ML-DFT (r2SCAN) predicts that YMgIrPd in F-43m, no. 216 has a D(E_F) of 0.311 per eV per atom.
ML-DFT (r2SCAN) gives Sr2Hf4Al2Ge5Sb in Pm, no. 6 a bulk/shear modulus ratio of 1.56.